Surrogate-model predictions

{"compound": "R-3m Y2C(10-14)/Pm-3m CsAu(110) interface", "method": "ML-estimated r2SCAN+rVV10", "remark": "this method failed a lab check: work of separation", "work of separation [J/m²]": 1.09}
{"compound": "I4/mcm TiSb2(110) on Fm-3m CoSi2(111)", "method": "ML-estimated r2SCAN+rVV10", "work of separation [J/m²]": 2.03}
{"compound": "I4122 CdAs2(110) on I-42d CuBSe2(110)", "method": "ML-estimated r2SCAN+rVV10", "work of separation [J/m²]": 0.52}
{"compound": "Fm-3m NaBr(110) on F-43m BeTe(110)", "method": "ML-estimated r2SCAN+rVV10", "work of separation [J/m²]": 0.58}
{"compound": "TiN(001) on a Sr-ended SrMoO3(001) substrate", "method": "ML-estimated r2SCAN+rVV10", "remark": "this method has passed no lab check, and failed one on pairs that react", "work of separation [J/m²]": 0.91}
{"compound": "Pc Ag2ZnSiO4(010)/Pna2_1 MgSiN2(010) interface", "method": "ML-estimated r2SCAN+rVV10", "work of separation [J/m²]": 1.66}
{"compound": "Pm-3m ZrIr3(111)/Fm-3m PbF2(111) interface", "method": "ML-estimated r2SCAN+rVV10", "remark": "this method failed a lab check: work of separation", "work of separation [J/m²]": 1.31}
{"compound": "I4/mmm Na4OI2(001)/Pm-3m Ca3SnO(110) interface", "method": "ML-estimated r2SCAN+rVV10", "work of separation [J/m²]": 0.31}
{"compound": "Fm-3m SnTe(111)/P6_3/mmc MoSe2(0001) interface", "method": "ML-estimated r2SCAN+rVV10", "work of separation [J/m²]": 0.29}
{"compound": "Pa-3 MgTe2(100)/Cmmm CdUO4(010) interface", "method": "ML-estimated r2SCAN+rVV10", "work of separation [J/m²]": 0.52}
{"compound": "I4_1/amd Mo2N(101)/R-3m BaTiF6(11-20) interface", "method": "ML-estimated r2SCAN+rVV10", "remark": "this method failed a lab check: work of separation", "work of separation [J/m²]": 0.98}
{"compound": "Fm-3m CaSe(100)/P6_3/mmc SrCuAs(10-10) interface", "method": "ML-estimated r2SCAN+rVV10", "work of separation [J/m²]": 0.84}
{"compound": "P6_3/mmc Re(10-10)/P6_3mc BeO(0001)B interface", "method": "ML-estimated r2SCAN+rVV10", "remark": "this method failed a lab check: work of separation", "work of separation [J/m²]": 2.07}
{"compound": "Pd(001) on an YVO4(110) substrate", "method": "ML-estimated r2SCAN+rVV10", "remark": "this method failed a lab check: a work of adhesion's change between two substrates", "work of separation [J/m²]": 0.98}
{"compound": "P2_1/c La2Si2O7(001)/I4_1/amd YVO4(110) interface", "method": "ML-estimated r2SCAN+rVV10", "work of separation [J/m²]": 0.99}
{"compound": "R-3m Bi4Te3(10-14)/Pnma PbCl2(001) interface", "method": "ML-estimated r2SCAN+rVV10", "work of separation [J/m²]": 0.35}
{"compound": "I41md TaAs(101) on Pm-3m LaPd3(111)", "method": "ML-estimated r2SCAN+rVV10", "work of separation [J/m²]": 2.32}
{"compound": "Pm-3m TaIr3(100)/R-3c LaCuO3(01-12) interface", "method": "ML-estimated r2SCAN+rVV10", "work of separation [J/m²]": 5.94}
{"compound": "Fm-3m HfN(100)/I4/mmm Mn2Au(001) interface", "method": "ML-estimated r2SCAN+rVV10", "work of separation [J/m²]": 3.72}
{"compound": "P4_132 Nb3Al2C(100)/Cmmm Ta5B6(010) interface", "method": "ML-estimated r2SCAN+rVV10", "work of separation [J/m²]": 4.87}
{"compound": "P6_3/mmc Nb2AlC(0001)/R-3m RbDyO2(0001) interface", "method": "ML-estimated r2SCAN+rVV10", "remark": "this method failed a lab check: work of separation", "work of separation [J/m²]": 0.48}
{"compound": "Pm-3m Ti3AlC(111)/Fm-3m TbTe(100) interface", "method": "ML-estimated r2SCAN+rVV10", "work of separation [J/m²]": 1.89}
{"compound": "C2/m CoGe(001)/I4/mmm MoSi2(001) interface", "method": "ML-estimated r2SCAN+rVV10", "work of separation [J/m²]": 3.71}
{"compound": "Fm-3m Cu(100)/P2_13 PtAl(111) interface", "method": "ML-estimated r2SCAN+rVV10", "work of separation [J/m²]": 3.24}